Estimated by a model fitted to DFT

Mg(0001)/rhombohedral trifluoride-structured AlF<sub>3</sub>(01−12) interface; ML-r2SCAN+rVV10 (remark: this method failed a lab check: a work of adhesion's change between two substrates); work of separation 0.49 J/m²
Os(0001)/rhombohedral MoB2-structured MoB<sub>2</sub>(10−14) interface; ML-r2SCAN+rVV10 (remark: this method has passed no lab check, and failed one on pairs that react); work of separation 4.42 J/m²
Ti<sub>3</sub>AlN(100)/KSnAs(10-10); ML-r2SCAN+rVV10 (remark: this method failed a lab check: work of separation); work of separation 1.52 J/m²
Cr<sub>5</sub>B<sub>3</sub>(112)/Ti(10-10); ML-r2SCAN+rVV10; work of separation 5.53 J/m²
Im-3m Ta(111) on P4/mmm TiAl(110); ML-r2SCAN+rVV10; work of separation 3.64 J/m²
MgAg(110)/Co<sub>2</sub>MnSn(100); ML-r2SCAN+rVV10; work of separation 2.78 J/m²
RbNdS<sub>2</sub>(10-14)/CrSi<sub>2</sub>(10-10); ML-r2SCAN+rVV10; work of separation 1.37 J/m²
Si<sub>3</sub>Ge(110) [diamond structure (100)]/Ba<sub>2</sub>MgWO<sub>6</sub>(100); ML-r2SCAN+rVV10; work of separation 1.94 J/m²
Fm-3m Ni(111) on Pm-3m NbIr3(111); ML-r2SCAN+rVV10; work of separation 4.83 J/m²
ZrW<sub>2</sub>(111)/ScNi<sub>2</sub>(111); ML-r2SCAN+rVV10; work of separation 5.23 J/m²
Zr(0001)/TiO<sub>2</sub>(100) (rutile type) interface; ML-r2SCAN+rVV10 (remark: this method failed a lab check: a work of adhesion's change between two substrates); work of separation 2.78 J/m²
HoTe(100)/NbRuSb(110); ML-r2SCAN+rVV10 (remark: this method failed a lab check: work of separation); work of separation 1.79 J/m²
SrMg(110)/Zn(0001); ML-r2SCAN+rVV10; work of separation 1.47 J/m²
BiOI(001)/Cu<sub>2</sub>CdGeTe<sub>4</sub>(001); ML-r2SCAN+rVV10; work of separation 0.21 J/m²
TbAs(100)/Ta<sub>5</sub>B<sub>6</sub>(111); ML-r2SCAN+rVV10; work of separation 2.27 J/m²
P42/mnm MgF2(101) on Pnma BeAl2O4(100); ML-r2SCAN+rVV10; work of separation 1.62 J/m²